silver monofluorophosphate (C2/c, No. 15), C-for-O substitution (C_O) by ML-r²SCAN with HSE06 band edges (remark: further charges may be stable) => (+1/0) CTL above the VBM 0.70 eV
yttrium niobate (I41/a, No. 88), W-for-Nb substitution (W_Nb) by ML-DD-RSH-CAM (remark: further charges may be stable) => (+1/0) CTL above the VBM 4.61 eV
Ag2In2SeS3 (C2, No. 5), H at an interstitial site (H_i) by ML-r²SCAN+rVV10 with HSE06 band edges (remark: further charges may be stable) => (+1/0) CTL above the VBM 1.34 eV
SrS (Fm-3m), P on S's site by ML-DD-RSH-CAM (remark: further charges may be stable) => (+1/0) CTL above the VBM 1.12 eV
Ca11Al14O32 (C2, No. 5), La-for-Ca substitution (La_Ca) by ML-r²SCAN with HSE06 band edges (remark: further charges may be stable) => (+1/0) CTL above the VBM 4.75 eV
MnGeO4 (Pmc21, No. 26), Sb-for-Ge substitution (Sb_Ge) by ML-r²SCAN with HSE06 band edges (remark: further charges may be stable) => (+1/0) CTL above the VBM 2.58 eV
La3CuSiSe7 (P63, No. 173), Cr-for-Cu substitution (Cr_Cu) by ML-DD-RSH-CAM (remark: further charges may be stable) => (+1/0) CTL above the VBM 2.00 eV
Sr3PtTe4 (P21/m, No. 11), interstitial Pt (Pt_i) by ML-r²SCAN with HSE06 band edges (remark: further charges may be stable) => (+1/0) CTL above the VBM 0.36 eV
cubic aluminum nitride (F-43m, No. 216), Si-for-Al substitution (Si_Al) by ML-DD-RSH-CAM (remark: further charges may be stable) => (+1/0) CTL above the VBM 5.34 eV
InGa2N3 (Cmc21), Fe on Ga's site by ML-DFT-HSE06 (remark: further charges may be stable) => (+1/0) CTL above the VBM 0.14 eV
Ag2VO2(AsO4) (P-1, No. 2), Mo-for-vanadium substitution (Mo_V) by ML-DFT-HSE06 (remark: further charges may be stable) => (+1/0) CTL above the VBM 1.76 eV
Ga3O3(PO4) (R3m), F on O's site by ML-r²SCAN with HSE06 band edges (remark: further charges may be stable) => (+1/0) CTL above the VBM 5.11 eV
YSc2AlO6 (P-1, No. 2), interstitial Sc (Sc_i) by ML-r²SCAN with HSE06 band edges (remark: further charges may be stable) => (+1/0) CTL above the VBM 5.39 eV
ordered MgTe0.25S0.75 (R3m, No. 160), Mg monovacancy (V_Mg) by ML-DFT-HSE06 (remark: further charges may be stable) => (+1/0) CTL above the VBM 0.01 eV
ordered CdSe0.5S0.5 (P3m1, No. 156), H at an interstitial site (H_i) by ML-DD-RSH-CAM (remark: further charges may be stable) => (+1/0) CTL above the VBM 2.22 eV
BeCdSn2P4 (I-4, No. 82), O-for-P substitution (O_P) by ML-r²SCAN+rVV10 with HSE06 band edges (remark: further charges may be stable) => (+1/0) CTL above the VBM 0.38 eV
CdGa4As4Se (R3m, No. 160), Tm-for-Cd substitution (Tm_Cd) by ML-r²SCAN with HSE06 band edges (remark: further charges may be stable; 4f levels left out) => (+1/0) CTL above the VBM 1.11 eV
Mg2TaN3 (C2/c), N vacancy by ML-DD-RSH-CAM (remark: further charges may be stable) => (+1/0) CTL above the VBM 2.84 eV
tin(IV) sulfide (P63mc, No. 186), Fe-for-Sn substitution (Fe_Sn) by ML-r²SCAN+rVV10 with HSE06 band edges (remark: further charges may be stable) => (+1/0) CTL above the VBM 0.52 eV
TiSn3O8 (Immm, No. 71), Cl-for-O substitution (Cl_O) by ML-DFT-HSE06 (remark: further charges may be stable) => (+1/0) CTL above the VBM 3.14 eV
K10SiSe8 (Cc, No. 9), O-for-Se substitution (O_Se) by ML-r²SCAN with HSE06 band edges (remark: further charges may be stable) => (+1/0) CTL above the VBM 0.48 eV
La2PtO2 (I4/mmm), interstitial H by ML-r²SCAN with HSE06 band edges (remark: further charges may be stable) => (+1/0) CTL above the VBM 0.95 eV
NbO(PO4) (P4/n), interstitial O by ML-DFT-HSE06 (remark: further charges may be stable) => (+1/0) CTL above the VBM 1.98 eV
LiHgI3 (P21/c, No. 14), I monovacancy (V_I) by ML-DD-RSH-CAM (remark: further charges may be stable) => (+1/0) CTL above the VBM 2.31 eV
KNa2SbSe3 (P213, No. 198), Sb monovacancy (V_Sb) by ML-DFT-HSE06 (remark: further charges may be stable) => (+1/0) CTL above the VBM 1.06 eV
Ac2MgTiO6 (P21/c, No. 14), Rh-for-Ti substitution (Rh_Ti) by ML-DFT-HSE06 (remark: further charges may be stable) => (+1/0) CTL above the VBM 0.94 eV
Mg2ZnP2 (P3m1, No. 156), Al-for-Mg substitution (Al_Mg) by ML-r²SCAN with HSE06 band edges (remark: further charges may be stable) => (+1/0) CTL above the VBM 1.65 eV
AlBAs2 (P-4m2, No. 115), As monovacancy (V_As) by ML-DFT-HSE06 (remark: further charges may be stable) => (+1/0) CTL above the VBM 0.73 eV
zirconium trisulfide (P21/m, No. 11), P-for-S substitution (P_S) by ML-DFT-HSE06 (remark: further charges may be stable) => (+1/0) CTL above the VBM 1.11 eV
SrY2Si3O10 (P-1), F on O's site by ML-DD-RSH-CAM (remark: further charges may be stable) => (+1/0) CTL above the VBM 7.20 eV
ErTmO4 (P-4), N on O's site by ML-r²SCAN with HSE06 band edges (remark: further charges may be stable; 4f levels left out) => (+1/0) CTL above the VBM 2.13 eV
Nb3SBr7 (P3m1, No. 156), Te-for-Br substitution (Te_Br) by ML-r²SCAN+rVV10 with HSE06 band edges (remark: further charges may be stable) => (+1/0) CTL above the VBM 0.17 eV